Approximate values: calculated results with some random noise added.

This section concerns the Ru (20-21) GB decorated with C on the dilated substitutional site, whose GB segregation energy E_seg per defect in approximate r²SCAN (VASP, on a learned potential's structure, cutoff ev: 450, mesh ang: 32, semicore: True) is 1.0 eV.
In this work, the GB segregation energy E_seg per defect for a (10-11) grain boundary in ruthenium with carbon occupying interstitial position 3 at the approximate r²SCAN (Ansatz, on a learned potential's structure, mesh ang: 32) level is about -0.41 eV.
Going by approximate HSE06 (VASP, on a learned potential's structure, coarse mesh), the GB segregation energy E_seg per defect for a 3-fold supercell of the Σ11(113) copper grain boundary with carbon segregated to interstices 1 and 3 should be about -0.8 eV.
Note that the approximate LDA (VASP, on a learned potential's structure, mesh ang: 40) GB segregation energy E_seg per defect for the Cu Σ11(113) GB with C segregated to interstitial site 1 in a 2× supercell is -1.1 eV.
Here the GB segregation energy E_seg per defect for a Σ19(116) boundary in copper with the atom at its large-volume site removed is given by approximate r²SCAN as 0.14 eV.
The approximate r²SCAN data give the GB segregation energy E_seg per defect for a Σ7 twist (111) grain boundary in Rh with H in hole 1 and S in hole 3 and H for its roomy atom and P for its tight atom as about -1.0 eV.
The approximate r²SCAN (Ansatz, on a learned potential's structure, coarse mesh) value of the GB segregation energy E_seg per defect for a Σ11(113) GB in Ir with substitutional Si at the compressed site is -0.01 eV.
For the Mo Σ17(530) GB with interstitial C at site 2, we find the approximate r²SCAN GB segregation energy E_seg per defect to be about -2.0 eV.
For the Σ11(113) boundary of molybdenum with C solute in interstice 2, the GB segregation energy E_seg per defect expected from approximate r²SCAN (VASP, on a learned potential's structure, cutoff ev: 450, mesh ang: 32, semicore: True) is -1.6 eV.
For a Σ27(115) grain boundary in Cu with substitutional S at the tight site, the GB segregation energy E_seg per defect expected from approximate r²SCAN (Ansatz, on a learned potential's structure, mesh ang: 32) is -0.37 eV.
If you need the GB segregation energy E_seg per defect for a Σ3(111) grain boundary in Mo with C in hole 2, in a 2-fold cell, approximate r²SCAN (Ansatz, on a learned potential's structure, mesh ang: 32) gives about -2.2 eV.
Within approximate r²SCAN (VASP, on a learned potential's structure, mesh ang: 32), the GB segregation energy E_seg per defect for the S-doped Cu Σ5(210) GB (interstitial site 1 + loose-site substitution) comes to -1.22 eV.
The GB segregation energy E_seg per defect obtained with approximate r²SCAN (Ansatz, on a learned potential's structure, mesh ang: 32) for a Σ27(552) grain boundary in Mo, second form, with its roomy atom taken out is -0.64 eV.
As for the oxygen-decorated Σ5(210) grain boundary of copper (solute in interstice 2, 2-fold supercell), the GB segregation energy E_seg per defect with approximate r²SCAN (Ansatz, on a learned potential's structure, mesh ang: 48) comes out at -1.05 eV.
For a Σ9(114) grain boundary in Mo with O at interstitial site 1 and C at interstitial site 3, we find the approximate r²SCAN (VASP, on a learned potential's structure, cutoff ev: 450, mesh ang: 32, semicore: True) GB segregation energy E_seg per defect to be -2.1 eV.
For reference, the approximate r²SCAN GB segregation energy E_seg per defect for a Σ9(221) grain boundary in Cu with C at interstitial sites 1 and 3, substitutional C at the loose site and substitutional S at the tight site is -0.6 eV.
